Estimated by a model fitted to DFT

ML-r2SCAN+rVV10 run on film of cubic Cu₃Au(100) on hexagonal WC(101̄1) finished: interfacial work of separation = 3.7 J/m2
ML-r2SCAN+rVV10 run on Hf(0001) bonded to Si-terminated W₅Si₃(110) (remark: this method has passed no lab check, and failed one on pairs that react) finished: interfacial work of separation = 3.69 J/m2
ML-r2SCAN+rVV10 run on film of orthorhombic LaScO₃(001) on cubic BaO(100) finished: interfacial work of separation = 0.71 J/m2
ML-r2SCAN+rVV10 run on film of cubic FeNi₃(100) on cubic V₃Sb(100) finished: interfacial work of separation = 4.67 J/m2
ML-r2SCAN+rVV10 run on P42/mnm IrO2(110) on I41/amd YPO4(110) (remark: this method failed a lab check: work of separation) finished: interfacial work of separation = 1.2 J/m2
ML-r2SCAN+rVV10 run on film of pyrite-type PdAs₂(100) on rock-salt LiI(100) (remark: this method failed a lab check: work of separation) finished: interfacial work of separation = 0.45 J/m2
ML-r2SCAN+rVV10 run on Pnma SrNbO3(101) on Pnnm FeSe2(101) (remark: this method failed a lab check: work of separation) finished: interfacial work of separation = 1.44 J/m2
ML-r2SCAN+rVV10 run on film of tetragonal TiAl(101) on rock-salt CdO(100) (remark: this method failed a lab check: work of separation) finished: interfacial work of separation = 3.08 J/m2
ML-r2SCAN+rVV10 run on Fm-3m Co2FeAl(110) on Pnma CaZrO3(100) (remark: this method failed a lab check: work of separation) finished: interfacial work of separation = 1.58 J/m2
ML-r2SCAN+rVV10 run on Hf(0001) bonded to RhSi(110) (remark: this method has passed no lab check, and failed one on pairs that react) finished: interfacial work of separation = 3.94 J/m2
ML-r2SCAN+rVV10 run on film of orthorhombic Nb₅B₆(010) on orthorhombic HfSi(001) finished: interfacial work of separation = 3.88 J/m2
ML-r2SCAN+rVV10 run on film of cubic CoSi(110) on tetragonal Zr₅Te₄(100) finished: interfacial work of separation = 1.45 J/m2
ML-r2SCAN+rVV10 run on film of tetragonal YSi₂(001) on cubic InAs(100) (remark: this method failed a lab check: work of separation) finished: interfacial work of separation = 1.55 J/m2
ML-r2SCAN+rVV10 run on film of tetragonal ZnSnAs₂(110) on cubic Rb₂TeCl₆(110) finished: interfacial work of separation = 0.48 J/m2
ML-r2SCAN+rVV10 run on film of orthorhombic YSi(111) on tetragonal Sn(100) finished: interfacial work of separation = 1.5 J/m2
ML-r2SCAN+rVV10 run on film of tetragonal Pd₄S(110) on tetragonal Y₂BiO₂(101) finished: interfacial work of separation = 2.58 J/m2
ML-r2SCAN+rVV10 run on film of tetragonal TiAl(110) on orthorhombic FeAl₃Si₂(001) finished: interfacial work of separation = 2.84 J/m2
ML-r2SCAN+rVV10 run on film of tetragonal TiGa₃(101) on monoclinic Nb₂Se(100) finished: interfacial work of separation = 1.98 J/m2
ML-r2SCAN+rVV10 run on Ibam V6Si5(010) on P63/mmc Ti(10-10) finished: interfacial work of separation = 4.81 J/m2
ML-r2SCAN+rVV10 run on P63/mmc Tb(10-11) on Fm-3m YH2(111) finished: interfacial work of separation = 1.8 J/m2
ML-r2SCAN+rVV10 run on film of tetragonal Ta₄N₅(001) on rock-salt CdO(100) (remark: this method failed a lab check: work of separation) finished: interfacial work of separation = 2.64 J/m2
ML-r2SCAN+rVV10 run on film of anti-ThCr2Si2-type Gd₂BiO₂(001) on tetragonal Cu₂ZnGeSe₄(101) (remark: this method failed a lab check: work of separation) finished: interfacial work of separation = 2.62 J/m2
ML-r2SCAN+rVV10 run on film of fcc Al(100) on orthorhombic Fe₃Al₂Si₄(001) finished: interfacial work of separation = 2.95 J/m2
ML-r2SCAN+rVV10 run on film of monoclinic Pd₅B₂(100) on orthorhombic ScGe(001) finished: interfacial work of separation = 3.15 J/m2